Within ML-r²SCAN, Ca4Ga9Ni4Sn3 (Amm2) is found to have a cohesion energy calculated with SO coupling of 3.45 eV per atom.
Within ML-r²SCAN, ScMg3Pd12 (P4/mmm) is found to have a cohesion energy calculated with SO coupling of 4.25 eV per atom.
Cs4RbCuO3 (C2/m) was studied in ML-r²SCAN, where its cohesion energy calculated with SO coupling equals 2.87 eV per atom.
Y2MnIr3 (P63/mmc) was studied in ML-r²SCAN, where its cohesion energy calculated with SO coupling equals 5.91 eV per atom.
Co5PtSe8 (F-43m) was studied in ML-r²SCAN, where its cohesion energy calculated with SO coupling equals 3.72 eV per atom.
Cr2AgAu9 (P4/mmm) was studied in ML-r²SCAN, where its cohesion energy calculated with SO coupling equals 3.57 eV per atom.
Within ML-r²SCAN, Ca3Ag4Si16 (I4/mmm) is found to have a cohesion energy calculated with SO coupling of 4.06 eV per atom.
MnIr3 (Pmmn) was studied in ML-r²SCAN, where its cohesion energy calculated with SO coupling equals 5.76 eV per atom.
Mn2AuF11 (Ibam) was studied in ML-r2SCAN+rVV10, where its cohesion energy calculated with SO coupling equals 3.50 eV per atom.
Within ML-r²SCAN, Mg2Co6Re3BIr21 (Fm-3m) is found to have a cohesion energy calculated with SO coupling of 6.02 eV per atom.
TlGaBr4 (P21/c) was studied in ML-r2SCAN+rVV10, where its cohesion energy calculated with SO coupling equals 2.64 eV per atom.
Within ML-r2SCAN+rVV10, RbKSn2O3 (P213) is found to have a cohesion energy calculated with SO coupling of 3.98 eV per atom.
Within ML-r2SCAN+rVV10, RbAuBr4 (P21/c) is found to have a cohesion energy calculated with SO coupling of 2.53 eV per atom.
Ga2Au7In2 (Immm) was studied in ML-r²SCAN, where its cohesion energy calculated with SO coupling equals 3.31 eV per atom.
V4SbAs2Se (P2/m) was studied in ML-r2SCAN+rVV10, where its cohesion energy calculated with SO coupling equals 4.42 eV per atom.
Within ML-r²SCAN, BaSrAu4In2 (R-3m) is found to have a cohesion energy calculated with SO coupling of 3.47 eV per atom.
Within ML-r²SCAN, YbAg2Au4Ge (P3m1) is found to have a cohesion energy calculated with SO coupling of 3.54 eV per atom.
Within ML-r²SCAN, RaDy2PdO5 (P4/mbm) is found to have a cohesion energy calculated with SO coupling of 6.07 eV per atom.
Within ML-r²SCAN, Sr3Mg2Cu2P4 (P-3m1) is found to have a cohesion energy calculated with SO coupling of 3.78 eV per atom.
Within ML-r2SCAN+rVV10, Nb3PoCl4Br3 (P3m1) is found to have a cohesion energy calculated with SO coupling of 4.08 eV per atom.
Within ML-r²SCAN, BaSr3Si2O8 (I213) is found to have a cohesion energy calculated with SO coupling of 6.10 eV per atom.
Ba16Ga32Ni21Ag7Ge3Rh (I-4m2) was studied in ML-r²SCAN, where its cohesion energy calculated with SO coupling equals 3.56 eV per atom.
ZrGe2Au6 (C2/m) was studied in ML-r²SCAN, where its cohesion energy calculated with SO coupling equals 4.01 eV per atom.
Within ML-r²SCAN, RbCu5NiO9 (I4/mmm) is found to have a cohesion energy calculated with SO coupling of 3.88 eV per atom.
La3Ag3Sn3As4Se15 (P-3) was studied in ML-r²SCAN, where its cohesion energy calculated with SO coupling equals 3.54 eV per atom.
Zn2Nb14Te9 (P63mc) was studied in ML-r²SCAN, where its cohesion energy calculated with SO coupling equals 4.82 eV per atom.
CaAuPt4 (Cmcm) was studied in ML-r²SCAN, where its cohesion energy calculated with SO coupling equals 4.86 eV per atom.
SnBi (C2/m) was studied in ML-r2SCAN+rVV10, where its cohesion energy calculated with SO coupling equals 2.56 eV per atom.
Sc8AlSn2 (C2/m) was studied in ML-r²SCAN, where its cohesion energy calculated with SO coupling equals 4.17 eV per atom.
CsCuSnTeS2 (Cmcm) was studied in ML-r2SCAN+rVV10, where its cohesion energy calculated with SO coupling equals 3.38 eV per atom.
Sr2Pd6GeAs (R-3m) was studied in ML-r²SCAN, where its cohesion energy calculated with SO coupling equals 4.17 eV per atom.
Within ML-r²SCAN, ZnCo6In (P4/mmm) is found to have a cohesion energy calculated with SO coupling of 3.85 eV per atom.